- amorphous Al68Si21La6Ti5 oxide: ML-r2SCAN meta-GGA (remark: a learned potential made the glass) static dielectric constant 8.9
- Sc2Ir2Ga in C2/c, (110) surface: ML-r2SCAN meta-GGA surface energy 1.60 J/m²
- Th2YGe2(201) slab in P4/mbm: ML-r2SCAN meta-GGA work function 3.37 eV
- YMnNiTa2 in I-4m2: ML-r2SCAN meta-GGA predicted band gap 0.00 eV
- PtN10 in P2_12_12: ML-HSE06 hybrid DFT predicted band gap 2.77 eV
- cubic Ta3Al2C(100)/orthorhombic Sb2S3(101) junction: ML-r2SCAN+rVV10 (remark: this method failed a lab check) work of separation 2.56 J/m²
- Ba2ZnP2O8 in C2/m: ML-r2SCAN meta-GGA static permittivity 8.5
- stack of two Nb3SBr7 monolayers: ML-r2SCAN+rVV10 (remark: this method failed a lab check) work of separation 0.248 J/m²